According to ML-r2SCAN with HSE06 band edges, the Si (110)–MoN interface (remark: this method failed a lab check) has an electron barrier of 0.39 eV. At the ML-r²SCAN level, the AlP (001)–ScAl3 interface shows an interface energy of 0.79 J/m². According to ML-HSEsol, tetragonal Zn4Ga8SiSn3Sb16 (space group I-42m) (remark: without LO-TO splitting) has a top optical phonon of 314 cm⁻¹. According to ML-r2SCAN with HSE06 band edges, a Mg-on-Cu substitution in wurtz-stannite Cu2CdSiSe4 (remark: further charges may be stable) has a transition level above valence band (+1/0) of 1.56 eV.